Properties predicted by machine learning for real and hypothetical materials (not simulated directly)

We ran ML-DFT-r2SCAN on AlZr₄Si₂Se (space group P6̄m2) and found that its interband ε2 (2 eV) is 16.7.
We ran ML-r2SCAN+rVV10 on Zr2I3Br3 (space group P-62m) and found that its electron density of states mass is 3.3 m_e.